Predictions of a model fitted to DFT for materials that may not exist (not calculations):

- monoclinic (PH<sub>4</sub>)<sub>2</sub>PaF<sub>7</sub> in P2<sub>1</sub>/c, (001) surface plane, from the bulk band edges: ML-HSE E<sub>vac</sub> − E<sub>VBM</sub> 8.56 eV
- GaRuIn2 in I4/mmm, (100) surface: ML-r²SCAN surface energy σ 0.88 J m⁻²
- film of beryllium on β-Ga<sub>2</sub>O<sub>3</sub>(010): ML-r²SCAN with HSE06 band edges (remark: this method failed a lab check) n-type SBH -0.07 eV
- monoclinic Ag<sub>2</sub>Te<sub>2</sub>S in C2/m, (010) surface plane: ML-r²SCAN work function φ 5.04 eV
- trigonal Sr<sub>4</sub>Nb<sub>2</sub>MoO<sub>12</sub> in P3m1: ML-r²SCAN+rVV10 compression modulus 121 GPa
- amorphous (SiO<sub>2</sub>)<sub>0.81</sub>(MgO)<sub>0.19</sub>: ML-r²SCAN (remark: a learned potential made the glass) energy of formation (E<sub>form</sub>) -2.91 eV atom⁻¹
- Rh with K in solid solution (550 K): ML-r²SCAN ΔG<sub>seg</sub> (bulk → GB) -1.74 eV
- monoclinic ScNbCdHgGe<sub>2</sub>O<sub>9</sub> in C2/c: ML-r²SCAN ε<sub>elec</sub> from r2SCAN 4.42